To the reader: each result here is what a machine-learned model estimates the named functional would give, not a calculation or measurement. Some random noise has been added.

Estimated dopant segregation energy (positive if the dopant prefers the semiconductor interior to every interface site) for one bismuth atom in place of a host Si atom at the interface of SiGe(100) with an overlayer of Pt₃Si (cementite type) (remark: an idealized interface) (ML-estimated r²SCAN): about -0.7 eV.
The ML-estimated r²SCAN result for the dopant segregation energy of the Al_i defect placed at the Y-on-Ge(100) interface (remark: an idealized interface) is about -3.3 eV.
Note that the ML-estimated r²SCAN segregation energy per dopant atom for the Cl_i defect at the buried interface of amorphous AlN₀.₁₄O₁.₂₉-covered Si(100) (remark: an idealized interface; a learned potential made the glass) is -2.83 eV.
The ML-estimated r²SCAN prediction for the segregation energy (final minus initial energy as the dopant leaves the semiconductor interior for the best interface site) of an interstitial palladium atom at the Pd (fcc)/Si(100) interface (remark: an idealized interface) is about -1.96 eV.
This section concerns an extra molybdenum atom between lattice sites at the plane of contact between Pb and SiGe(110) (remark: an idealized interface), whose dopant segregation energy in ML-estimated r²SCAN is -0.8 eV.
As for one nitrogen atom in place of a host Si atom at the interface of Si(100) with an overlayer of ZrNi₃ (remark: an idealized interface), the dopant segregation energy (best interface site relative to the semiconductor interior, negative if the interface is preferred) with ML-estimated r²SCAN comes out at -2.7 eV.
In this work, the bulk-to-interface transfer energy (dopant energy at the best interface site minus that in the semiconductor) for zinc occupying one Si site at the junction of Y₂In and SiGe(100) (remark: an idealized interface) at the ML-estimated r²SCAN level is -1.52 eV.
